Estimates, from a fitted model

Columns: ML-estimated modulus of elasticity [GPa]; ML-estimated volume per atom V₀ [Å³/atom]; ML-estimated total thermal conductivity [W/mK]; ML-estimated highest phonon frequency [cm-1]
Al0.64Fe0.16Co6.32W0.88 = 259 11.55 17.9 310
Be3Bi2 = 71 18.75 7.1 510
Ti0.05Nb0.95C = 476 11.07 49.0 600
HfVY = 79 22.6 7.4 210
Hf2Sn17 (No. 166) = 60 25.6 18.3 160
Mn3Ge0.97RuSi0.03 = 191 13.61 6.7 330
B9Rh2 = 360 8.00 26.2 1000
HfVGa = 183 16.80 10.1 280
Zr0.4Nb0.6C = 472 11.69 34.6 650
InClO (No. 59) = 55 19.26 6.6 600
Sr0.7Ba0.3ZrO3 = 228 14.13 3.38 770
Ta0.69V0.31C (Fm-3m) = 501 10.57 26.0 700
Na5ReN4 = 58 15.53 3.55 930
Zr2N = 220 16.03 27.8 520
Er4.96Al0.376Si2.5042Ge0.1598 = 127 23.5 1.83 320
In6O = 43.0 26.1 8.1 300
Ga12W = 93 17.46 18.0 230
Tm0.92Er0.08 (No. 194) = 72 30.2 9.5 140
TmSbO4 = 183 12.36 5.5 780
Mn3ZnN0.816Ga0.144 = 193 12.20 5.1 580
Hf0.54Nb0.46B2 = 560 9.37 97 830
LiHf2P3S12 = 32.8 23.4 1.84 620
Pt3Ge = 160 14.82 1.50 210
Ca2In3Ni = 72 23.7 28.0 210
Dy2Mo4O11 = 187 12.25 3.98 810
Eu2O1.2Te1.8 = 58 25.0 2.13 330
Ni5Si3 = 199 11.26 20.7 420
Pt0.68Rh0.32 = 243 14.60 81 210
Hg2GeS4 = 47.1 23.2 0.83 410
In2CoSe4 = 45.2 25.9 2.17 250
Mn5Co = 201 12.51 13.8 310
AlZr3CN = 272 15.16 15.9 600